Surrogate-model predictions

wurtzite AlN in P63mc, Fe on Al's site next to Hf on Al's site by ML-predicted HSE06 -> stabilization energy of the pair in Fe_Al(-1) + Hf_Al(+1) → Fe_Al–Hf_Al(0) 0.87 eV
wurtzite GaN in P63mc, Be_i defect in the first coordination shell of a single Ti atom replacing Ga by ML-predicted HSE06 -> binding energy in the neutral charge state 0.68 eV
low quartz (SiO2), O on the Si site next to P substituting for O by estimated HSE06 -> binding energy of the neutral pair 4.65 eV
wurtzite ZnO, interstitial Mn paired with substitutional Al on the Zn site at nearest-neighbour distance by estimated HSE06 -> reaction energy gain for Al_Zn(+1) + Mn_i(0) → Al_Zn–Mn_i(+1) 0.03 eV
diamond cubic Si in Fd-3m, single Te atom replacing Si immediately neighbouring the O-on-Si substitution by ML-predicted HSE06 -> binding energy (positive if they attract) (O_Si(0) + Te_Si(+1) → O_Si–Te_Si(+1)) 2.38 eV
bixbyite Sc2O3, iron on the scandium site paired with gallium on the scandium site by ML-HSE06 -> energy gain upon Fe_Sc(+2) + Ga_Sc(0) → Fe_Sc–Ga_Sc(+2) 0.21 eV
crystalline InGaZnO4, with Ga and Zn ordered in rows, 1NN complex of a single Te atom replacing O with W substituting for In by estimated HSE06 -> binding energy when E_F lies at the valence band's top -1.91 eV
rhombohedral LaAlO3, nearest-neighbour configuration of the Ge-on-La substitution and Y substituting for Al by estimated HSE06 -> binding energy for Ge_La(+1) + Y_Al(0) → Ge_La–Y_Al(+1) 0.53 eV
monoclinic HfO2 in P21/c, single Re atom replacing Hf with La substituting for Hf as its nearest neighbour by surrogate HSE06 -> neutral-state association energy 3.4 eV
4H-SiC, complex of N replacing a Si atom and a S_C substitution by surrogate HSE06 -> association energy for N_Si(0) + S_C(+2) → N_Si–S_C(+2) 1.25 eV
alpha-quartz GeO2, Mg on Ge's site next to N on O's site by ML-predicted HSE06 -> reaction energy gain for Mg_Ge(0) + N_O(+1) → Mg_Ge–N_O(+1) 3.04 eV
Hf0.5Zr0.5O2 in hafnia's polar orthorhombic form, with Hf and Zr in alternate (001) planes, P_O substitution paired with an extra, interstitial H atom by ML-predicted HSE06 -> defect-pair binding energy for P_O(+5) + H_i(+1) → P_O–H_i(+6) -0.25 eV
θ-Al2O3, complex of a Ca atom occupying an Al site and a Te atom occupying an O site by estimated HSE06 -> binding energy (positive if they attract) (Ca_Al(+1) + Te_O(+3) → Ca_Al–Te_O(+4)) 3.48 eV
SiGe, ordered as zinc blende (the real alloy is random), P occupying one Si site in the first coordination shell of Zn occupying one Ge site by estimated HSE06 -> binding energy (positive if they attract) (between neutral defects) 2.13 eV
monoclinic ZrO2 in P21/c, interstitial O beside a Sr atom occupying a Zr site by ML-estimated HSE06 -> energy released by the reaction Sr_Zr(-2) + O_i(0) → Sr_Zr–O_i(-2) 0.62 eV
β-Ga2O3, Ge on Ga's site next to P on O's site by estimated HSE06 -> binding energy, neutral complex from neutral partners 2.39 eV
A-La2O3, nearest-neighbour pair of interstitial Co and the F_i defect by estimated HSE06 -> complex binding energy, Co_i(+3) + F_i(-1) → Co_i–F_i(+2) 0.8 eV
zinc-blende GaAs, As on Ga's site next to Li on Ga's site by estimated HSE06 -> binding energy of the complex formed via As_Ga(+2) + Li_Ga(-2) → As_Ga–Li_Ga(0) 1.25 eV
bixbyite In2O3, Li_In-Na_In complex by ML-predicted HSE06 -> binding energy (positive if they attract) (Li_In(-1) + Na_In(-1) → Li_In–Na_In(-2)) 0.78 eV
C in Fd-3m, As occupying one C site immediately neighbouring an interstitial Li atom by ML-HSE06 -> binding energy in the neutral charge state 3.31 eV
2H-WS2 in P63/mmc, interstitial H next to interstitial Na by estimated HSE06 -> binding energy (Fermi level at the valence band's top) -1.2 eV
2H-MoS2 in P63/mmc, nearest-neighbor pair of tellurium replacing a sulfur atom and fluorine in place of one sulfur atom by surrogate HSE06 -> binding energy of the -1 complex 0.44 eV
zinc-blende InP, Y-on-In substitution and one N atom in place of a host P atom on neighbouring sites by ML-estimated HSE06 -> binding energy of the neutral pair 0.39 eV
wurtzite BeO, K_Be-Zn_Be pair by ML-HSE06 -> binding energy associated with K_Be(0) + Zn_Be(0) → K_Be–Zn_Be(0) 0.5 eV